formula  space group  method  electron band mass [mₑ]
tetragonal PrZnAsO  #129  ML-r2SCAN  0.29
triclinic BiV₂(PO₄)₃  #2  ML-r²SCAN+U  15.5
orthorhombic La₃NpAl₄O₁₂  #63  ML-r2SCAN  2.9
monoclinic Ba₂NpS₄  #6  ML-r²SCAN+rVV10  6.4
orthorhombic Sr₂YSbO₆  #30  ML-r2SCAN  0.49
Rb2CeYS4  P2/m  ML-r²SCAN+rVV10  0.83
C6H5OF  P21  ML-r2SCAN  4.8
LaAgSb2O5  P21  ML-r²SCAN+rVV10  0.88
orthorhombic CsCdAlF₆  #74  ML-r2SCAN  0.59
orthorhombic Ba₅P₂OS  #36  ML-r²SCAN+rVV10  0.44
NaEu(BH4)3  R-3  ML-r2SCAN  0.88
hexagonal barium platinate  #185  ML-r2SCAN  2.07
rhombohedral CaCr₂F₁₂  #148  ML-r²SCAN+rVV10  14.8
orthorhombic Ga₄Ag₄TeSe₆S  #26  ML-r²SCAN+rVV10  0.117
rhombohedral Mg₂AlSbPdO₈  #148  ML-r2SCAN  4.0
trigonal Sn(OH)Br  #144  ML-r²SCAN+rVV10  0.63